Surrogate-model predictions

P6/mmm LaGa2(0001) on P4/nmm Ba2OTe(001) by surrogate r2SCAN+rVV10 (remark: this method failed a lab check: work of separation) → work of separation 0.65 J m-2